{"compound": "rhombohedral RbSmO2(0001)/rhombohedral Bi2Te2S(0001)", "method": "ML-r2SCAN+rVV10 with HSE06 band edges", "remark": "4f levels left out", "valence band discontinuity ΔEv (positive if higher in the film) [eV]": 0.44}
{"compound": "rock-salt MgO(100)/tetragonal CaMoO4(001)", "method": "ML-r2SCAN+rVV10 with HSE06 band edges", "valence band discontinuity ΔEv (positive if higher in the film) [eV]": 1.79}
{"compound": "cubic Li3Sb(100)/cation-ordered rock-salt Li3NbO4(100)", "method": "ML-r2SCAN+rVV10 with HSE06 band edges", "valence band discontinuity ΔEv (positive if higher in the film) [eV]": 4.85}
{"compound": "Pnma BaCO3(001) on P21/c SrNb2O6(101)", "method": "ML-r2SCAN+rVV10 with HSE06 band edges", "valence band discontinuity ΔEv (positive if higher in the film) [eV]": 0.41}
{"compound": "cubic Sc4C3(100)/cubic BaO(100)", "method": "ML-r2SCAN+rVV10 with HSE06 band edges", "valence band discontinuity ΔEv (positive if higher in the film) [eV]": 3.12}
{"compound": "cubic AlAs(110)/cubic antiperovskite K3AuO(110), lattice match 2", "method": "ML-r2SCAN+rVV10 with HSE06 band edges", "valence band discontinuity ΔEv (positive if higher in the film) [eV]": -1.08}
{"compound": "cubic Lu2Ti2O7(110)/monoclinic Ga2O3(100)", "method": "ML-r2SCAN+rVV10 with HSE06 band edges", "valence band discontinuity ΔEv (positive if higher in the film) [eV]": 0.25}
{"compound": "α-BiTaO4(010)/cubic SiC2N4(100), lattice match 2", "method": "ML-r2SCAN+rVV10 with HSE06 band edges", "valence band discontinuity ΔEv (positive if higher in the film) [eV]": 0.56}
{"compound": "tetragonal Ca4Sb2O(001)/rhombohedral RbErO2(0001)", "method": "ML-r2SCAN+rVV10 with HSE06 band edges", "remark": "4f levels left out", "valence band discontinuity ΔEv (positive if higher in the film) [eV]": -0.86}
{"compound": "orthorhombic BiInO3(100)/chalcopyrite MgGeP2(001)", "method": "ML-r2SCAN+rVV10 with HSE06 band edges", "valence band discontinuity ΔEv (positive if higher in the film) [eV]": -1.55}
{"compound": "monoclinic Ba2ZnO3(001)/tetragonal MgSiAs2(001)", "method": "ML-r2SCAN+rVV10 with HSE06 band edges", "valence band discontinuity ΔEv (positive if higher in the film) [eV]": -2.12}
{"compound": "cubic TlBr(110)/rhombohedral CsICl2(12-32)", "method": "ML-r2SCAN+rVV10 with HSE06 band edges", "valence band discontinuity ΔEv (positive if higher in the film) [eV]": 0.99}
{"compound": "cubic BaSnO3(100)/cubic Cu3NbS4(110)", "method": "ML-r2SCAN+rVV10 with HSE06 band edges", "valence band discontinuity ΔEv (positive if higher in the film) [eV]": -1.43}
{"compound": "hexagonal MoS2(0001)/cubic AlSb(111)B, lattice match 2", "method": "ML-r2SCAN+rVV10 with HSE06 band edges", "valence band discontinuity ΔEv (positive if higher in the film) [eV]": -0.76}
{"compound": "Pnma CaSc2O4(001) on Pnma GeSe(100)", "method": "ML-r2SCAN+rVV10 with HSE06 band edges", "valence band discontinuity ΔEv (positive if higher in the film) [eV]": -2.68}
{"compound": "hexagonal CdSe(10-10)/orthorhombic Ba3P4(100)", "method": "ML-r2SCAN+rVV10 with HSE06 band edges", "valence band discontinuity ΔEv (positive if higher in the film) [eV]": -1.03}